Estimates for ideal, clean interfaces

| Crystal | Method | Remark | Work of separation [J/m²] |
|---|---|---|---|
| Pnnm RuSb2(010) on C2/c Lu2SiO5(10-1) | ML-estimated r2SCAN+rVV10 | - | 0.63 |
| Pm-3m TlBr(110) on Fd-3m Lu2Ti2O7(110) | ML-estimated r2SCAN+rVV10 | - | 0.51 |
| YH2(111) grown on CuCl(110) | ML-estimated r2SCAN+rVV10 | this method failed a lab check: work of separation | 1.25 |
| C2/m In2Ge2O7(110) on I4/mmm Sr2ZnN2(110) | ML-estimated r2SCAN+rVV10 | - | 1.17 |
| Pd2Ge(11-21) grown on As2Te3(100) | ML-estimated r2SCAN+rVV10 | this method failed a lab check: work of separation | 0.95 |
| tetragonal YSi2(101) grown on CaAg(010) | ML-estimated r2SCAN+rVV10 | - | 1.46 |
| Pm-3m VIr3(100) on I41/amd BaCu2O2(001) | ML-estimated r2SCAN+rVV10 | this method failed a lab check: work of separation | 2.06 |
| CrSb(10-10) grown on hexagonal NbN(10-11) | ML-estimated r2SCAN+rVV10 | - | 2.4 |